K2Cu2ZrTe4 (potassium copper zirconium telluride) in No. 12, (001) surface plane | ML-RPBE | adsorption energy of N by RPBE 2.0 eV
KTa0.5Sb0.5O3/CaSnO3 heterojunction (substrate: KTaO3(001)) | an ML model of a dielectric-dependent hybrid with spin–orbit coupling (remark: this method failed a lab check) | electron barrier from the first layer into the second -0.4 eV
La6S4O7 in P-3m1, C on O's site | ML-r2SCAN with HSE06 band edges (remark: further charges may be stable) | transition level above valence band (0/-1) 1.7 eV
ScSnNbO6 (scandium tin niobium oxide) in No. 65 | ML-r2SCAN, quasi-harmonic to first order | mean linear thermal expansion at 300 K by r2SCAN 4 10⁻⁶/K
B5O6(AsO4) in No. 1, neutral oxygen-site vacancy, O-rich limit | ML-r2SCAN | formation energy 2.5 eV
monolayer ZrNCl on As(0001) | ML-r2SCAN+rVV10 | unrelaxed work of separation 0.2 J/m²
Re(0001)/4H-structured SiC(11−20) stack | ML-r2SCAN+rVV10 with HSE06 band edges | electron barrier 1.5 eV
Rb8BeHg7P8 (rubidium beryllium mercury phosphide) in No. 15 | ML-HSE06 | estimated band gap 1.5 eV
tetragonal TiAlN2(001) [rock salt (100)] deposited on trigonal TiO2(0001) | ML-r2SCAN+rVV10 (remark: this method failed a lab check) | work of separation 2.2 J/m²
Ta2Ni9Ga intermetallic in No. 123 | ML-r2SCAN | estimated band gap 0.0 eV
SrAg2SiSe3S in P1 | ML-r2SCAN and r2SCAN+rVV10 | electronic permittivity 6.6
TiTaC2 (titanium tantalum carbide) in No. 166, (10-14) surface plane | ML-r2SCAN | adsorption energy of O by r2SCAN 0.1 eV